According to ML-r2SCAN+rVV10, monoclinic BaRaFeIBrO<sub>2</sub> (P2<sub>1</sub>) has an average electron effective mass of 3.1 m0.